Al4 La1 Li1 Si4 in P-3m1, (01-12) surface
functional: ML-r2SCAN
work function: 3.98 eV

In1 Pb6 Te8 in R-3, (14-50) surface
functional: ML-r2SCAN+rVV10
work function: 4.94 eV